Estimates from a network trained on simulations for materials that may not exist (not calculations).

When Mn4Cu3Si12Ni12Au (space group P-6m2, no. 187) is calculated with ML-r2SCAN meta-GGA, the plasma energy ħω_p is 2.89 eV.
When CoRhAl (space group I4mm, no. 107) is calculated with ML-r2SCAN meta-GGA, the plasma energy ħω_p is 5.47 eV.
When Ba2Mg8PdRh3 (space group I422, no. 97) is calculated with ML-r2SCAN meta-GGA, the plasma energy ħω_p is 3.35 eV.
We ran ML-r2SCAN meta-GGA on La2YIn9 (space group P4/mmm, no. 123) and found that its plasma energy ħω_p is 5.38 eV.
We ran ML-r2SCAN meta-GGA on Y3Ni2C7 (space group Cmmm, no. 65) and found that its plasma energy ħω_p is 3.20 eV.
When Ti2Au8Al (space group Immm, no. 71) is calculated with ML-r2SCAN meta-GGA, the plasma energy ħω_p is 3.27 eV.
We ran ML-r2SCAN meta-GGA on TaPd2Cu (space group I4/mmm, no. 139) and found that its plasma energy ħω_p is 3.13 eV.
When Y8CuIn3 (space group P63mc, no. 186) is calculated with ML-r2SCAN meta-GGA, the ħω_p (r²SCAN) is 1.06 eV.
When ScRuGa3 (space group Pm-3m, no. 221) is calculated with ML-r²SCAN, from the Fermi surface, the average Drude plasma frequency is 3.33 eV.
When Ca3In2Ge3 (space group Pnma) is calculated with ML-r2SCAN meta-GGA, the plasma energy ħω_p is 1.30 eV.
We ran ML-r²SCAN+rVV10 on La4AuPTe2 (space group P2/m, no. 10) and found that its plasma energy ħω_p is 2.15 eV.
We ran ML-r2SCAN meta-GGA on Tm4MgRu3 (space group Im-3m) and found that its plasma energy ħω_p is 4.59 eV.
When ordered HgSb0.5As0.5 (space group Pca21, no. 29) is calculated with ML-r²SCAN+rVV10, the plasma energy ħω_p is 1.45 eV.
We ran ML-r2SCAN meta-GGA on RhSi4P4 (space group P1, no. 1) and found that its plasma energy ħω_p is 2.83 eV.
When YHfPt2 (space group P21/m) is calculated with ML-r2SCAN meta-GGA, the plasma energy ħω_p is 3.70 eV.
We ran ML-r²SCAN+rVV10, from the Fermi surface on Ni2ZrGa (space group Fm-3m, no. 225) and found that its average Drude plasma frequency is 4.37 eV.